Machine-learning estimates for known or invented materials (not simulated directly):

Crystal, Symmetry, System, Functional, Remark, Result
β-Al₁.₂₅In₀.₅Ga₀.₂₅O₃/β-(In₀.₁₂₅Ga₀.₈₇₅)₂O₃ interface grown on β-Al₀.₂₅Ga₁.₇₅O₃(001), -, -, an ML model of a dielectric-dependent hybrid+SOC, this method failed a lab check, conduction-band edge of the second layer above that of the first layer -0.6 eV
O₈SeTe₃, #2, "neutral vacancy on the oxygen sublattice, O-rich", ML-r2SCAN+rVV10, -, formation enthalpy 2.3 eV
PbAs2Te4, C2/m, "Te migration by the interstitial mechanism, path: the easiest", ML-HSE06 on a learned potential's paths, -, migration energy 0.3 eV
Ge₂₃Sb₃₄Se₄₃ glass, -, -, ML-r2SCAN+rVV10, a learned potential made the glass, Young's modulus 26 GPa
RhAsTe, Pna21, "neutral As vacancy, As-rich", ML-r2SCAN+rVV10, -, formation enthalpy 2.9 eV
CsK7Br2, P4/mmm, (110) surface, ML-r2SCAN+rVV10, -, surface energy per unit area 0.1 J/m^2
intermetallic MgRh₂Cu, #12, -, ML-DFT (r2SCAN), -, plasma frequency ωp 4.7 eV
Y₂O₃ (yttrium oxide), #60, (0 1 0) facet, ML-r2SCAN+rVV10, -, ionization potential (IP) 4.9 eV